Machine-learning estimates, not calculations

When the cubic YB₁₂(111)/trigonal Ti₃O(101̄0) interface is calculated with ML-estimated r2SCAN+rVV10, the work of separation is 5.28 J/m². When P6/mmm AlB2(0001) on Fm-3m BaF2(111) is calculated with ML-estimated r2SCAN+rVV10 (remark: this method failed a lab check: work of separation), the work of separation is 0.64 J/m². We ran ML-estimated r2SCAN+rVV10 on the hexagonal WC(101̄0)/hexagonal YCu₅(112̄1) interface and found that its work of separation is 3.95 J/m². When the orthorhombic Cu₂GeTe₃(010)/tetragonal BaCu₂O₂(001) interface is calculated with ML-estimated r2SCAN+rVV10 (remark: this method failed a lab check: work of separation), the work of separation is 0.82 J/m². When the rhombohedral perovskite-type LaAlO₃(112̄0)/Re(0001) interface is calculated with ML-estimated r2SCAN+rVV10 (remark: this method failed a lab check: a work of adhesion's change between two substrates), the work of separation is 1.48 J/m². When the orthorhombic CuSe₂(101)/cubic NbRuSb(100) interface is calculated with ML-estimated r2SCAN+rVV10 (remark: this method failed a lab check: work of separation), the work of separation is 2.22 J/m². When the hexagonal Hf₃Al₃C₅(0001)/cubic Rb₂O(111) interface is calculated with ML-estimated r2SCAN+rVV10 (remark: this method failed a lab check: work of separation), the work of separation is 0.54 J/m². We ran ML-estimated r2SCAN+rVV10 on the cubic TbHg(100)/orthorhombic Cu₃Ge(001) interface and found that its work of separation is 2.71 J/m².